Learned estimates of DFT results for materials that may not exist (not first-principles results):

When I2SnSr3 (C2/m) is calculated with ML-r²SCAN+rVV10 shifted to the HSE06 gap, the efficiency of an ideal solar cell 0.5 μm thick by direct absorption is 19.4 %.

We ran ML-r2SCAN on La4SiTe3 (I4/mmm) and found that its transverse sound speed is 2.29 km/s.

We ran ML-r²SCAN shifted to the HSE06 gap on AgO5Rh2Sc (Cmc2_1) and found that its direct absorption at 589 nm is 0.1 per μm.

When As2Ba2O7 (P-1) is calculated with ML-r2SCAN, the vibrational free energy (600 K) is -76 meV/atom.

When a neutral La monovacancy (V_{La}) in Au2CLa6 (P2_1/c) (μ_La at the La-rich limit) is calculated with ML-r2SCAN, the unrelaxed formation energy is 2.34 eV.

We ran ML-r2SCAN on Al2MgSe4 (R-3m) and found that its transverse sound speed is 2.28 km/s.

We ran ML-r2SCAN on Cu4Sn6Y (I-42m) and found that its wavelength (dip in reflectance) is 505 nm.

When GeLaZn3 (Cmcm) is calculated with ML-PBEsol, the density is 7.17 g/cm³.